Estimates for ideal, clean interfaces

ML-predicted r2SCAN+rVV10 predicts that the fcc Pb (110)/cubic Ge (111) interface (remark: this method failed a lab check: work of separation) has a separation work of 1.4 J/m².
ML-predicted r2SCAN+rVV10 predicts that Fm-3m Mg2Sn(110) on P-421m BaS3(001) has a separation work of 1.2 J/m².
ML-predicted r2SCAN+rVV10 predicts that the tetragonal Zr₂Ni (211)/rhombohedral KSmS₂ (0001) interface (remark: this method failed a lab check: work of separation) has a separation work of 0.4 J/m².
ML-predicted r2SCAN+rVV10 predicts that the fcc Pt (110)/trigonal Pr₂O₃ (011̄1) interface (remark: this method failed a lab check: work of separation) has a separation work of 1.99 J/m².
ML-predicted r2SCAN+rVV10 predicts that the cubic Li₃Sb (100)/hexagonal MgTe (101̄0) interface has a separation work of 0.76 J/m².
ML-predicted r2SCAN+rVV10 gives the hexagonal Ru₂B₃ (101̄2)/orthorhombic LaRh (010) interface a separation work of 2.97 J/m².
ML-predicted r2SCAN+rVV10 gives the rhombohedral PdCoO₂ (0001)/tetragonal CdSnP₂ (110) interface (remark: this method failed a lab check: work of separation) a separation work of 3.27 J/m².
ML-predicted r2SCAN+rVV10 gives Cmcm ZrSi(010) on Fm-3m Ag(110) a separation work of 1.97 J/m².